Machine-learning estimates, not calculations

At the ML-predicted HSE06 level, a complex of Mg on the Al sublattice and one F atom in an interstitial position at nearest-neighbour separation in theta-Al2O3 shows a reaction energy gain for Mg_Al(-1) + F_i(-1) → Mg_Al–F_i(-2) of -0.18 eV.
At the estimated HSE06 level, In at a Si site next to substitutional Pd on the Si sublattice in silicon shows a Fermi-level-dependent binding energy at the conduction band's bottom of 0.3 eV.
According to surrogate HSE06, the nearest-neighbour pair of an extra Li atom between lattice sites and one C atom in an interstitial position in 4H-SiC has a binding energy (positive if they attract) (between neutral defects) of 2.53 eV.
At the ML-HSE06 level, interstitial cobalt beside selenium substituting for oxygen in β-Ga2O3 shows a pair binding energy at total charge +6 of -1.94 eV.
At the ML-estimated HSE06 level, a nearest-neighbor pair of an O interstitial and an As atom occupying an O site in monoclinic HfO2 shows a binding energy of the +3 complex of 4.38 eV.
According to ML-HSE06, substitutional Se on the N site in the first coordination shell of the Fe interstitial in wurtzite GaN has a binding energy (positive if they attract) (Fermi level at mid-gap) of -0.55 eV.
At the ML-predicted HSE06 level, the C_O-Li_i pair in monoclinic ZrO2 shows a binding energy (positive if they attract) (Fermi level at the conduction band's bottom) of 0.51 eV.
According to ML-HSE06, a complex of interstitial vanadium and As replacing N in wurtzite AlN has a complex binding energy (isolated defects minus complex) for (As_N-vanadiumᵢ)⁺¹ from As_N⁰ + vanadiumᵢ⁺¹ of 0.58 eV.
At the ML-predicted HSE06 level, a complex of indium replacing a lanthanum atom and a silicon atom occupying a lanthanum site in hexagonal La2O3 [P-3m1] shows a binding energy (attraction positive) for In_La(-2) + Si_La(-1) → In_La–Si_La(-3) of 0.33 eV.
According to ML-estimated HSE06, the first-neighbour pair formed by a single Y atom replacing Cu and the N_O substitutional defect in cuprite Cu2O has a Fermi-level-dependent binding energy at the conduction band's bottom of 0.16 eV.
According to surrogate HSE06, substitutional Ga on the O site as a nearest neighbour of In at a site normally held by Hf in hafnon (HfSiO4) has a binding energy when E_F lies at the conduction band's bottom of -0.77 eV.
According to estimated HSE06, tin on the zinc site beside arsenic at a zinc site in crystalline InGaZnO4, with Ga and Zn ordered in rows has a binding energy for all-neutral constituents of 0.02 eV.